According to ML-r2SCAN meta-GGA, orthorhombic RbAg₃Cl₄ (Ibca) has an average phonon wavenumber of 104 cm⁻¹. At the ML-r2SCAN meta-GGA level, cubic Ti₈Ge₄Pb₆O₃ (Fd-3m) shows an average phonon wavenumber of 186 cm⁻¹. At the ML-r2SCAN+rVV10 level, Cs3AlO3 (P21/c) shows an average phonon wavenumber of 246 cm⁻¹. At the ML-r2SCAN meta-GGA level, monoclinic Sc₇Nb₂Sb₇MoRh₁₆ (C2) shows an average phonon wavenumber of 160 cm⁻¹. According to ML-r2SCAN meta-GGA, Y3AlHfS7 (P63) has an average phonon wavenumber of 212 cm⁻¹. According to ML-r2SCAN meta-GGA, rhombohedral Zn₅Sn₂ (R-3m) has an average phonon wavenumber of 106 cm⁻¹. According to ML-r2SCAN meta-GGA, monoclinic SrAlGaO₄ (P2₁/c) has an average phonon wavenumber of 385 cm⁻¹. According to ML-r2SCAN+U+rVV10, FeCl2 (R-3m) has an average phonon wavenumber of 176 cm⁻¹. At the ML-r2SCAN meta-GGA level, Ta5Ni6Ge3 (P63/mmc) shows an average phonon wavenumber of 177 cm⁻¹. At the ML-r2SCAN+rVV10 level, rhombohedral FrLuS₂ (R-3m) shows an average phonon wavenumber of 152 cm⁻¹. According to ML-r2SCAN+rVV10, tetragonal Be₇Sn₃Ge₆As₁₆ (I-4) has an average phonon wavenumber of 242 cm⁻¹. At the ML-r2SCAN meta-GGA level, Nd2AlW3O9 (I4/mmm) shows an average phonon wavenumber of 348 cm⁻¹. According to ML-r2SCAN meta-GGA, trigonal InSnTaS₆ (P312) has an average phonon wavenumber of 202 cm⁻¹. According to ML-r2SCAN meta-GGA, monoclinic Ba₆SrZrO₁₀ (C2/c) has an average phonon wavenumber of 215 cm⁻¹. At the ML-r2SCAN meta-GGA level, tetragonal YZnAsO (P4/nmm) shows an average phonon wavenumber of 218 cm⁻¹. According to ML-r2SCAN meta-GGA, orthorhombic Sc₃LaO₆ (Cmc2₁) has an average phonon wavenumber of 339 cm⁻¹.